Estimates for ideal, clean interfaces

Task: estimate the ML-predicted r²SCAN+rVV10 result for Fm-3m LaMg3(111) on R-3m KErTe2(0001) (remark: this method failed a lab check: work of separation).
Answer: work of interfacial separation 0.71 J m-2

Task: estimate the ML-predicted r²SCAN+rVV10 result for hexagonal Re(101̄0) with an orthorhombic CoGe₂(201) overlayer.
Answer: work of interfacial separation 3.76 J m-2

Q: What does ML-predicted r²SCAN+rVV10 give for trigonal SrMg₂N₂(0001) with a cubic RbCl(110) overlayer?
A: The work of interfacial separation is 0.27 J m-2.

Q: What does ML-predicted r²SCAN+rVV10 give for hexagonal Ti₃AlC₂(0001) with a hexagonal La(0001) overlayer?
A: The work of interfacial separation is 2.69 J m-2.

Q: What does ML-predicted r²SCAN+rVV10 give for orthorhombic Ag₃PS₄(100) with a tetragonal In(110) overlayer (remark: this method failed a lab check: work of separation)?
A: The work of interfacial separation is 0.8 J m-2.

Q: What does ML-predicted r²SCAN+rVV10 give for the Sr(001)/Ni₂Si(100) interface (remark: this method has passed no lab check, and failed one on pairs that react)?
A: The work of separation (WoS) is 2.11 J m-2.

Task: estimate the ML-predicted r²SCAN+rVV10 result for cubic BP(110) with an orthorhombic PtGe(101) overlayer (remark: this method failed a lab check: work of separation).
Answer: work of interfacial separation 2.08 J m-2

Q: What does ML-predicted r²SCAN+rVV10 give for cubic Rb₂TeCl₆(111) with a hexagonal CaAgP(0001) overlayer?
A: The work of interfacial separation is 0.84 J m-2.

Task: estimate the ML-predicted r²SCAN+rVV10 result for orthorhombic V₂C(110) with a tetragonal Fe₂B(211) overlayer.
Answer: work of interfacial separation 4.58 J m-2

Q: What does ML-predicted r²SCAN+rVV10 give for hexagonal ZrTe(101̄0) with a monoclinic CuAl(101̄) overlayer?
A: The work of interfacial separation is 0.94 J m-2.

Task: estimate the ML-predicted r²SCAN+rVV10 result for the Cr(110)/PbF₂(111) interface (remark: this method failed a lab check: a work of adhesion's change between two substrates).
Answer: work of separation (WoS) 1.3 J m-2

Q: What does ML-predicted r²SCAN+rVV10 give for tetragonal CuGaSe₂(110) with a cubic NiAl(110) overlayer (remark: this method failed a lab check: work of separation)?
A: The work of interfacial separation is 1.13 J m-2.

Q: What does ML-predicted r²SCAN+rVV10 give for orthorhombic SrCO₃(101) with an orthorhombic MgSiN₂(010) overlayer?
A: The work of interfacial separation is 1.15 J m-2.

Task: estimate the ML-predicted r²SCAN+rVV10 result for I4/mmm VNi3(001) on Pbcn MgNb2O6(010) (remark: this method failed a lab check: work of separation).
Answer: work of interfacial separation 2.67 J m-2

Task: estimate the ML-predicted r²SCAN+rVV10 result for trigonal Er₂O₂Se(0001) with a hexagonal TaGe₂(0001) overlayer (remark: this method failed a lab check: work of separation).
Answer: work of interfacial separation 1.41 J m-2

Task: estimate the ML-predicted r²SCAN+rVV10 result for SiO₂(001) (I4̄2d) with a cubic Nb(110) overlayer (remark: this method failed a lab check: work of separation).
Answer: work of interfacial separation 2.73 J m-2

Task: estimate the ML-predicted r²SCAN+rVV10 result for cubic LuNiSb(100) with a cubic FeSi(100) overlayer.
Answer: work of interfacial separation 3.46 J m-2

Q: What does ML-predicted r²SCAN+rVV10 give for orthorhombic BaAg₂(121) with a tetragonal MoB(001) overlayer?
A: The work of interfacial separation is 1.96 J m-2.

Q: What does ML-predicted r²SCAN+rVV10 give for tetragonal CaGeN₂(001) with a tetragonal Cu₂CdSnS₄(001) overlayer?
A: The work of interfacial separation is 1.2 J m-2.

Task: estimate the ML-predicted r²SCAN+rVV10 result for cubic Tl₂PtCl₆(110) with an orthorhombic BaCl₂(100) overlayer.
Answer: work of interfacial separation 0.31 J m-2

Q: What does ML-predicted r²SCAN+rVV10 give for the Sr(001)/corundum-type Ga₂O₃(0001) interface (remark: this method failed a lab check: a work of adhesion's change between two substrates)?
A: The work of separation (WoS) is 2.41 J m-2.

Task: estimate the ML-predicted r²SCAN+rVV10 result for orthorhombic TlF(100) with a cubic Mo(110) overlayer (remark: this method failed a lab check: work of separation).
Answer: work of interfacial separation 0.82 J m-2

Task: estimate the ML-predicted r²SCAN+rVV10 result for cubic Sc₄C₃(110) with a tetragonal BaO₂(110) overlayer.
Answer: work of interfacial separation 2.01 J m-2

Task: estimate the ML-predicted r²SCAN+rVV10 result for La(111) on TiSi(110) (FeB structure) (remark: this method has passed no lab check, and failed one on pairs that react).
Answer: work of separation (WoS) 2.38 J m-2